SrLuCuSeS$_2$ [Cmcm]; ML-DFT-HSE06; high-frequency dielectric constant 5.76
In$_{0.125}$Ga$_{0.875}$As/In$_{0.0625}$Al$_{0.625}$Ga$_{0.3125}$As heterojunction grown on GaAs(001); ML-HSE06 with spin–orbit coupling (remark: this method failed a lab check); valence band offset (In$_{0.125}$Ga$_{0.875}$As relative to In$_{0.0625}$Al$_{0.625}$Ga$_{0.3125}$As) 0.38 eV
Ba$_{0.5}$Sr$_{0.5}$HfO$_3$/LaInO$_3$ heterojunction grown on Sr$_{0.5}$Pb$_{0.5}$SnO$_3$(001); an ML model of a dielectric-dependent hybrid with spin–orbit coupling (remark: this method failed a lab check); valence band offset (Ba$_{0.5}$Sr$_{0.5}$HfO$_3$ relative to LaInO$_3$) -0.63 eV
palladium monosilicide [Cmcm], (100) face; ML-DFT-r2SCAN; specific surface energy 1.08 J/m²
Ag2GaBSe4 [I-4], Se on Ga's site, in the growth that favours it most; ML-r²SCAN with HSE06 band edges (remark: further charges may be stable); energy of defect formation with the Fermi level at the gap centre 1.38 eV
BaTiO$_3$(010) (Amm2) on CdSe(110) (F$\bar{4}$3m); ML-r²SCAN+rVV10 with HSE06 band edges; valence band offset (BaTiO$_3$ relative to CdSe) -1.77 eV
ThIrTi [P$\bar{6}$2m]; ML-DFT-r2SCAN; modulus of rigidity (G) 38.5 GPa
LaY$_3$In$_{12}$As$_{16}$ [P$\bar{1}$], for T = 300 K; ML-r²SCAN+rVV10; isotope-pure lattice thermal conductivity (LTC) 2.15 W/(m K)
GeSeS [P21/c], Se and S on each other's sites, charge: 0; ML-r²SCAN+rVV10; formation energy of a close antisite pair 0.21 eV
MgPdF$_6$ [P$\bar{3}$1c]; ML-DFT-r2SCAN; electron effective mass m* 8.8 m0
disodium disulfate [Pbam]; ML-r²SCAN, without spin-orbit coupling, over all directions; electron effective mass m* 0.58 m0
Cr$_2$As$_3$P [Cm], (20$\bar{1}$) face; ML-RPBE; DFT (RPBE) adsorption energy for S* -0.38 eV
R-3m B6As(0001) on P4/nmm TaMoN(001), fit 2; ML-r²SCAN+rVV10 (remark: this method failed a lab check); interface separation energy 2.51 J/m²
Pb$_2$CdUO$_8$ [C2/m]; ML-DFT-HSE06; predicted band-gap energy 2.45 eV
K$_3$BSe$_3$ [P6$_3$/m], (0001) face; ML-DFT-r2SCAN; specific surface energy 0.18 J/m²
ML GaSe supported on NiSi$_2$(111); ML-r²SCAN+rVV10; unrelaxed interfacial cleavage energy 0.32 J/m²
ML GaS supported on TaN(100); ML-r²SCAN+rVV10; unrelaxed interfacial cleavage energy 2.09 J/m²
Sc$_4$MgZn$_5$ [P4/mmm]; ML-DFT-r2SCAN; plasma frequency ω$_p$ 4.00 eV
Dy1 Ge2 Rh2 [I4/mmm]; ML-DFT-r2SCAN; formation energy per atom -0.96 eV/atom
MgSc$_2$HfS$_6$ [R3]; ML-DFT-r2SCAN; high-frequency dielectric constant 7.13
Zr$_3$Ag$_4$Sb$_6$O$_{20}$ [Pmm2]; ML-DFT-r2SCAN; predicted band-gap energy 1.32 eV
MgHgS$_2$ [P$\bar{4}$m2], Hg antisite on the S site (Hg$_\text{S}$); ML-DD-RSH-CAM (remark: further charges may be stable); transition level ε(0/1-) measured from the VBM 2.77 eV
Y$_2$Al$_3$Fe$_3$Si$_{23}$ [P4/mnc]; ML-DFT-r2SCAN; average linear thermal expansivity at T = 300 K 8.4 ppm/°C
Sr$_6$HfSc$_4$As$_8$ [Ibam]; ML-DFT-PBEsol; formation energy per atom -1.15 eV/atom